Approximate values from a learned model for materials that may not exist

## a-Ge61Si17Sb16Te6
ML-r²SCAN+rVV10 results
remark: a learned potential made the glass
formation energy: 0.17 eV/atom